Machine-learning estimates, not calculations

## Cmcm CaAg(010) on I4/mcm Nb5Ge3(110)
ML-estimated r2SCAN+rVV10 results
ideal work of separation: 2.1 J m-2

## OsB2(110) with a Cu(111) overlayer
ML-estimated r2SCAN+rVV10 results
remark: this method has passed no lab check, and failed one on pairs that react
ideal work of separation: 3.4 J m-2